Estimates from a network trained on simulations for real and hypothetical materials (not calculations):

Calculations on Er4Os7Ni6 in Im-3m, #229 with ML-DFT-r2SCAN yield a reflectivity for light of wavelength 633 nm of 62.9 %.